Estimated by a model fitted to DFT

Compound  Theory  Remark  Work of separation [J/m²]
BN(100) [F-43m] on top of Sb2Te2Se(0001) [R-3m]  ML-predicted r2SCAN+rVV10  -  0.43
TaNi2(001) [I4/mmm] on top of Pd13Te3(100) [Fd-3m]  ML-predicted r2SCAN+rVV10  -  4.69
K2SiF6(111) [Fm-3m] on top of BaAgSb(0001) [P63/mmc]  ML-predicted r2SCAN+rVV10  -  0.38
Cmc21 Ag5SbS4(010) on R-3m RbYS2(10-14)  ML-predicted r2SCAN+rVV10  -  0.64
Ga2O3(01-12) [R-3c] on top of Rb2TeCl6(100) [Fm-3m]  ML-predicted r2SCAN+rVV10  -  0.35
PtSb(10-10) [P63/mmc] on top of InN(11-20) [P63mc]  ML-predicted r2SCAN+rVV10  this method failed a lab check: work of separation  1.2
Pnma PdSi(101) on Fdd2 Y3Ge5(010)  ML-predicted r2SCAN+rVV10  -  1.96
ZnIn2Se4(100) [I-4] on top of AgBr(100) [Fm-3m]  ML-predicted r2SCAN+rVV10  -  0.35
ZrC(100) [Fm-3m] on top of VB(111) [Cmcm]  ML-predicted r2SCAN+rVV10  -  3.63
Pnma AlO2H(100) on P4/nmm BaHCl(001)  ML-predicted r2SCAN+rVV10  -  0.54
VRh3(110) [Pm-3m] on top of BaNbO3(100) [Pm-3m]  ML-predicted r2SCAN+rVV10  -  2.63
SrMg(100) [Pm-3m] on top of Al(100) [Fm-3m]  ML-predicted r2SCAN+rVV10  -  1.82
NbPd3(001) [I4/mmm] on top of RuTe2(100) [Pa-3]  ML-predicted r2SCAN+rVV10  this method failed a lab check: work of separation  2.76
Ca4Sb2O(001) [I4/mmm] on top of RuSi(100) [P213]  ML-predicted r2SCAN+rVV10  -  2
MgO2H2(0001) [P-3m1] on top of TmOI(001) [P4/nmm]  ML-predicted r2SCAN+rVV10  -  0.19
NbP(001) [I41md] on top of Mg2Sn(110) [Fm-3m]  ML-predicted r2SCAN+rVV10  this method failed a lab check: work of separation  2.53
ScN(001) with a Ca(111) overlayer  ML-predicted r2SCAN+rVV10  this method failed its lab check  0.96
I4/mmm Tb2O2Te(103) on Immm Li2PdO2(011)  ML-predicted r2SCAN+rVV10  -  0.97
NiGe(001) [Pnma] on top of Tm(10-10) [P63/mmc]  ML-predicted r2SCAN+rVV10  -  3.85
P63/mmc TaS2(0001) on R3m NiS(10-11)  ML-predicted r2SCAN+rVV10  -  0.5
MoO2(100) [P42/mnm] on top of TiAlN2(001) [P4/mmm] [rock salt (100)]  ML-predicted r2SCAN+rVV10  -  2.22
PtGe(001) [Pnma] on top of BaSrTi2O6(110) [I4mm] [perovskite (100)]  ML-predicted r2SCAN+rVV10  this method failed a lab check: work of separation  1.25
V3Sn(110) [Pm-3n] on top of InAs(110) [F-43m]  ML-predicted r2SCAN+rVV10  this method failed a lab check: work of separation  3.27
Al3Sc(111) on TiN(001) (rock salt structure)  ML-predicted r2SCAN+rVV10  this method has passed no lab check, and failed one on pairs that react  1.65
YZn(100) [Pm-3m] on top of LiAlGe(110) [F-43m]  ML-predicted r2SCAN+rVV10  this method failed a lab check: work of separation  2.18
SrTl(100) [Pm-3m] on top of HfC(100) [Fm-3m]  ML-predicted r2SCAN+rVV10  -  1.34
Pnma LaFeO3(100) on F-43m CdSe(110)  ML-predicted r2SCAN+rVV10  -  0.69
RbGeI3(100) [Pm-3m] on top of YCuO2(11-22) [P63/mmc]  ML-predicted r2SCAN+rVV10  -  0.87
MoN(10-10) [P63mc] on top of BaSrTi2O6(110) [I4mm] [perovskite (100)]  ML-predicted r2SCAN+rVV10  this method failed a lab check: work of separation  2.16
SrCuAs(10-10) [P63/mmc] on top of Ag2BaS2(10-11) [P-3m1]  ML-predicted r2SCAN+rVV10  -  0.99
PaAs(100) [Fm-3m] on top of Ge(111) [Fd-3m]  ML-predicted r2SCAN+rVV10  this method failed a lab check: work of separation  1.58
Ca2GeO4(100) [Pnma] on top of ZnO(10-10) [P63mc]  ML-predicted r2SCAN+rVV10  -  1.82